Rough figures, taken from calculations and perturbed at random

[approximate DFT-HSE06] corundum (Al2O3), Cl(O)-Ge(Al) pair: transition level below conduction band (0/-1) = 1.19 eV
[approximate DFT-HSE06] HfO2 (space group Pca21), Si on Hf's site: transition level below conduction band (0/-1) = 1.34 eV
[approximate DFT-HSE06] ZnO, Cu(Zn)-F(O) pair: transition level below conduction band (+1/0) = 0.35 eV
[approximate DFT-HSE06] GaAs, O(As) defect (remark: the host may rearrange around O_As(-1)): transition level below conduction band (+1/-1) = 0.2 eV
[approximate DFT-HSE06] AlN, Ge(Al)-Sc(Al) pair (remark: some electrons of Ge_Al–Sc_Al(-2) may be the host's own): transition level below conduction band (-1/-2) = 0.58 eV
[approximate DFT-HSE06] AlAs, Si(Al)-H(i) pair: transition level below conduction band (+2/0) = 1.64 eV
[approximate DFT-HSE06] zinc-blende GaP (space group F-43m), Si on Ga's site next to a vacancy of Ga (remark: Si_Ga–v_Ga can rearrange into a lower defect): transition level below conduction band (-1/-2) = 1.06 eV
[approximate DFT-HSE06] Si, Se(Si)-V(Si) pair: transition level below conduction band (+1/0) = 0.54 eV
[approximate DFT-HSE06] BN (space group F-43m), N vacancy (remark: v_N can rearrange into a lower defect): transition level below conduction band (0/-1) = 1.15 eV
[approximate DFT-HSE06] wurtzite GaN (space group P63mc), In on Ga's site next to Mn on Ga's site: transition level below conduction band (+2/+1) = 3.55 eV
[approximate DFT-HSE06] β-Si3N4 (space group P6_3/m, #176), B(Si)-H(i) pair: transition level below conduction band (0/-2) = 1.68 eV
[approximate DFT-HSE06] InGaZnO4 (space group P2/m), Li on Zn's site next to a vacancy of In, an ordered alloy (remark: Li_Zn–v_In(+1) can rearrange into a lower defect; the host may rearrange around Li_Zn–v_In(+1); a lower state of Li_Zn–v_In(+1) may be missing; Li_Zn–v_In(0) can rearrange into a lower defect; the host may rearrange around Li_Zn–v_In(0); Li_Zn–v_In can rearrange into a lower defect): transition level below conduction band (+1/0) = 1.99 eV
[approximate DFT-HSE06] hexagonal La2O3 (space group P-3m1, #164), Si(La)-O(i) pair: transition level below conduction band (+3/+2) = 5.54 eV